Neural-network predictions for known or invented materials (not calculations)

ML-r2SCAN meta-GGA predicts that a neutral missing O atom in B4O8Si in C2/m has a vacancy-induced Δμ_tot of 0.000 μB.